Approximate values from a learned model for materials that may not exist (not calculations)

| Formula | Functional | Remark | Mass density ρm [g/cm^3] |
|---|---|---|---|
| a-CaZrCu (atomic ratio Ca:Zr:Cu = 54:32:14) | ML-r2SCAN | a learned potential made the glass | 3.04 |
| amorphous Al88Co12 oxide | ML-r2SCAN+rVV10 | a learned potential made the glass | 3.43 |